# Neural-network predictions for real and hypothetical materials (not first-principles results)

At the ML-r²SCAN level, a dilute Ta solute in Co in I4/mmm shows an enthalpy of dissolution of the solute from its elemental form of -0.29 eV.
At the ML-r²SCAN level, CaY2Zr3N6 in C2/m shows a plasma frequency of 4.95 eV.